compound & symmetry & system & method & remark & result \\
\hline
Sr$_{2}$CoGa$_{4}$Si$_{3}$ (strontium cobalt gallium silicide) & Cmcm & - & ML-r²SCAN & - & root-mean-square Fermi velocity 4.7 ×10⁵ m/s \\
Ir$_{4}$Pt$_{4}$Te (iridium platinum telluride) & I4/mmm & - & ML-r²SCAN & - & root-mean-square Fermi velocity 3.8 ×10⁵ m/s \\
Zn-Sn-Bi compound Zn$_{6}$Sn$_{12}$Bi$_{5}$ & R3m & - & ML-r2SCAN+rVV10 & - & single-crystal elastic constant C13 34 GPa \\
Cr$_{3}$La$_{2}$Te$_{3}$O$_{21}$ & I4/m & phosphorus-on-chromium substitution & ML-r2SCAN+rVV10 with HSE06 band edges & further charges may be stable & (+/0) defect level below the bottom of the conduction band 2.7 eV \\
Ag$_{2}$NaFeO$_{3}$ (silver sodium iron oxide) & Cmme & - & ML-r2SCAN+U & - & E(VB) − E(VB−1) in the spin channel of the valence-band maximum 0.05 eV \\
PtS & P42/mmc & As on S's site, in the growth that favours it most & ML-r2SCAN with HSE06 band edges & further charges may be stable & formation energy at the VBM for charge state 0 1.6 eV \\
CaAl2HfO6 & P4/mmm & at 300 K & ML-r2SCAN+U & - & lattice component of thermal conductivity (κ$_{l}$) 6 W/(m·K) \\
Y16Al4Ni15Ru5 & P4/mmm & - & ML-r²SCAN & - & reflectivity at the dip 46 % \\
KTlS & Pnma & - & ML-r2SCAN+U and HSE06 & - & vibrational frequency with the highest IR intensity 150 cm-1 \\
Mo6SnGe & Pm-3 & - & ML-r²SCAN & - & spin polarisation of the current -1 % \\
Co-Ag compound Co$_{7}$Ag$_{3}$ & C2/m & - & ML-r²SCAN & - & saturation magnetization 1.19 T \\
VGe$_{3}$ (vanadium germanide) & Pm$\bar{3}$m & - & ML-r²SCAN & - & mean ε2 over 800–2500 nm (interband only, no Drude term) 44 \\